Surrogate-model predictions for real and hypothetical materials (not calculations):

| crystal | symmetry | theory | Curie Weiss temperature [K] |
|---|---|---|---|
| orthorhombic Ca3Mg2Cu | Cmcm | ML-r²SCAN | 23 |